These calculated values have been blurred a little, so none is exact

crystal, system, theory, binding energy (positive if they attract) (between neutral defects) [eV]
ferroelectric orthorhombic HfO2, oxygen divacancy, approximate HSE06, 0.31